Estimated by a model fitted to DFT

surrogate r2SCAN+rVV10 run on ZrTe3(001) grown on Fe3Al2Si4(010) finished: work of separation W_sep = 1.43 J/m^2